Estimated by a model fitted to DFT

compound	functional	remark	result
Fm-3m InTe(111) on P63/mmc Ta2GaC(0001)	estimated r2SCAN+rVV10	-	work of separation per unit area 2.54 J/m^2
RbHoS2(10-14) (R-3m)/SnTe(111) (Fm-3m)	estimated r2SCAN+rVV10	-	work of separation per unit area 0.45 J/m^2
P6322 Ni3N(0001) on P-3m1 HfTe2(0001)	estimated r2SCAN+rVV10	-	work of separation per unit area 1.41 J/m^2
CoSi(110) (P2_13)/AgAlTe2(103) (I-42d)	estimated r2SCAN+rVV10	this method failed a lab check: work of separation	work of separation per unit area 1.18 J/m^2
Ti6O(0001) (P-31c)/V6C5(0001) (P3_112)	estimated r2SCAN+rVV10	-	work of separation per unit area 6.57 J/m^2
NiAs(10-11) (P6_3/mmc)/PtTe(0001) (R-3m)	estimated r2SCAN+rVV10	-	work of separation per unit area 1.21 J/m^2
Nb2C(100) (Pnma)/Zr(10-10) (P6_3/mmc)	estimated r2SCAN+rVV10	-	work of separation per unit area 5.15 J/m^2
PtGe2(110) (Pnnm)/TiPtGe(110) (F-43m)	estimated r2SCAN+rVV10	this method failed a lab check: work of separation	work of separation per unit area 2.39 J/m^2
In2Ge2O7(010) (C2/m)/C(111) (Fd-3m)	estimated r2SCAN+rVV10	-	work of separation per unit area 1.07 J/m^2
Im-3m Mo(100) on R-3 ZnPtF6(12-32)	estimated r2SCAN+rVV10	this method failed a lab check: work of separation	work of separation per unit area 3.93 J/m^2
Pm-3m YPt3(100) on Cmc21 Bi2GeO5(110)	estimated r2SCAN+rVV10	this method failed a lab check: work of separation	work of separation per unit area 2.08 J/m^2
Zr(0001) (P6_3/mmc)/ScAl3(110) (Pm-3m)	estimated r2SCAN+rVV10	-	work of separation per unit area 3.35 J/m^2
Ra(100) (Im-3m)/SrZn2P2(0001) (P-3m1)	estimated r2SCAN+rVV10	this method failed a lab check: work of separation	work of separation per unit area 0.91 J/m^2
Al(110) (Fm-3m)/CdSnAs2(110) (I-42d)	estimated r2SCAN+rVV10	this method failed a lab check: work of separation	work of separation per unit area 1.04 J/m^2
Ru(0001) (P6_3/mmc)/HgF2(100) (Fm-3m)	estimated r2SCAN+rVV10	this method failed a lab check: work of separation	work of separation per unit area 2.2 J/m^2
NaF(100) (Fm-3m)/PbSe(100) (Fm-3m)	estimated r2SCAN+rVV10	-	work of separation per unit area 0.37 J/m^2
Nb2B3(010) (Cmcm)/C(110) (Fd-3m)	estimated r2SCAN+rVV10	this method failed a lab check: work of separation	work of separation per unit area 4.93 J/m^2
Cd(0001) in contact with spinel-type MgAl2O4(001)	estimated r2SCAN+rVV10	this method failed a lab check: a work of adhesion's change between two substrates	interface separation energy 0.44 J/m^2
Pnma CaZrO3(001) on P21/c LaTaO4(001)	estimated r2SCAN+rVV10	-	work of separation per unit area 1.45 J/m^2
Pd(001) in contact with MnP-type IrSi(011)	estimated r2SCAN+rVV10	this method has passed no lab check, and failed one on pairs that react	interface separation energy 3.74 J/m^2
SrGa4(101) (I4/mmm)/PaAs(100) (Fm-3m)	estimated r2SCAN+rVV10	-	work of separation per unit area 1.43 J/m^2
W(100) (Im-3m)/NdCd(111) (Pm-3m)	estimated r2SCAN+rVV10	-	work of separation per unit area 3.41 J/m^2
Ir3Ge7(110) (Im-3m)/TbHg(110) (Pm-3m)	estimated r2SCAN+rVV10	-	work of separation per unit area 2.61 J/m^2
Hf(0001) in contact with rock salt-type KCl(110)	estimated r2SCAN+rVV10	this method failed a lab check: a work of adhesion's change between two substrates	interface separation energy 0.72 J/m^2